Estimates for ideal, clean interfaces

{"formula": "film of cubic TiN(100) on orthorhombic Ta5B6(111)", "xc": "estimated r2SCAN+rVV10", "work of separation [J/m²]": 2}
{"formula": "film of hexagonal YB2(10-11) on skutterudite IrSb3(110)", "xc": "estimated r2SCAN+rVV10", "remark": "this method failed a lab check: work of separation", "work of separation [J/m²]": 2.27}
{"formula": "P6/mmm NbB2(10-11) on Pm-3m LaMg(100)", "xc": "estimated r2SCAN+rVV10", "work of separation [J/m²]": 2.56}
{"formula": "film of cubic TiN(100) on rhombohedral CuFeO2(01-12)", "xc": "estimated r2SCAN+rVV10", "remark": "this method failed a lab check: work of separation", "work of separation [J/m²]": 2.14}
{"formula": "film of tetragonal BaNb4O6(001) on trigonal CaMg2As2(10-11)", "xc": "estimated r2SCAN+rVV10", "remark": "this method failed a lab check: work of separation", "work of separation [J/m²]": 1.34}
{"formula": "film of orthorhombic perovskite BaTiO3(100) on cubic LiBr(100)", "xc": "estimated r2SCAN+rVV10", "work of separation [J/m²]": 0.88}
{"formula": "film of hexagonal MnSb(10-10) on cubic AuZn(100)", "xc": "estimated r2SCAN+rVV10", "work of separation [J/m²]": 1.65}
{"formula": "film of cubic ScSb(100) on P-Ti3AlC(100)", "xc": "estimated r2SCAN+rVV10", "work of separation [J/m²]": 3.37}
{"formula": "Pm-3m YZn(100) on P-3m1 BaMg2Sb2(0001)", "xc": "estimated r2SCAN+rVV10", "remark": "this method failed a lab check: work of separation", "work of separation [J/m²]": 1.46}
{"formula": "film of tetragonal CoPt(100) on 3C-Ag(100)", "xc": "estimated r2SCAN+rVV10", "work of separation [J/m²]": 2.82}
{"formula": "Rh(001) on MgTiO3(0001) (ilmenite structure)", "xc": "estimated r2SCAN+rVV10", "remark": "this method failed a lab check: a work of adhesion's change between two substrates", "work of separation [J/m²]": 1.27}
{"formula": "Fm-3m Ir(110) on I-42d SiO2(110)", "xc": "estimated r2SCAN+rVV10", "remark": "this method failed a lab check: work of separation", "work of separation [J/m²]": 2.05}
{"formula": "film of cubic NaF(100) on B1 LiH(100)", "xc": "estimated r2SCAN+rVV10", "work of separation [J/m²]": 0.32}
{"formula": "film of orthorhombic Ag2O3(110) on cubic BaF2(111)", "xc": "estimated r2SCAN+rVV10", "work of separation [J/m²]": 0.73}
{"formula": "film of CsCl-type TiTc(110) on cubic perovskite RbCaF3(110)", "xc": "estimated r2SCAN+rVV10", "remark": "this method failed a lab check: work of separation", "work of separation [J/m²]": 0.81}
{"formula": "Fm-3m DyH2(111) on Pm-3m HfRu(110)", "xc": "estimated r2SCAN+rVV10", "work of separation [J/m²]": 2.39}
{"formula": "film of hexagonal Nb2GaC(0001) on cubic YH2(111)", "xc": "estimated r2SCAN+rVV10", "work of separation [J/m²]": 2.46}
{"formula": "film of hexagonal TiSe(10-10) on orthorhombic ZnAs(100)", "xc": "estimated r2SCAN+rVV10", "remark": "this method failed a lab check: work of separation", "work of separation [J/m²]": 0.81}
{"formula": "Fd-3m MgCu2(111) on R-3m CaCN2(11-20)", "xc": "estimated r2SCAN+rVV10", "remark": "this method failed a lab check: work of separation", "work of separation [J/m²]": 0.85}
{"formula": "film of orthorhombic IrSi(011) on tetragonal SrGa4(103)", "xc": "estimated r2SCAN+rVV10", "work of separation [J/m²]": 2.18}
{"formula": "Pm-3m ScPt3(111) on Fd-3m ZrMo2(111)", "xc": "estimated r2SCAN+rVV10", "work of separation [J/m²]": 4.99}
{"formula": "Pm-3m BaNbO3(110) on Fm-3m Li2Te(110)", "xc": "estimated r2SCAN+rVV10", "remark": "this method failed a lab check: work of separation", "work of separation [J/m²]": 0.93}
{"formula": "Cmcm YGe3(010) on R-3m RbDyS2(10-11)", "xc": "estimated r2SCAN+rVV10", "remark": "this method failed a lab check: work of separation", "work of separation [J/m²]": 1.17}
{"formula": "film of ζ-Fe2N-type V2C(010) on rhombohedral FeBO3(10-11)", "xc": "estimated r2SCAN+rVV10", "remark": "this method failed a lab check: work of separation", "work of separation [J/m²]": 2.99}